Rough figures, taken from calculations and perturbed at random

According to approximate HSE06, the Zn–Li complex (Zn<sub>Si</sub>–Li<sub>i</sub>) in elemental silicon has a binding energy E<sub>b</sub> (energy cost of separating the pair) for Zn<sub>Si</sub> (q = -2) + Li<sub>i</sub> (q = +1) -> (Zn<sub>Si</sub>-Li<sub>i</sub>) (q = -1) of 0.9 eV.
According to approximate HSE06, diffusion of O-site C via O vacancies in monoclinic zirconium(IV) oxide (No. 14) (monoclinic, charge state 0) has a ΔE<sub>m</sub> ([0 1 0] direction) of 1.94 eV.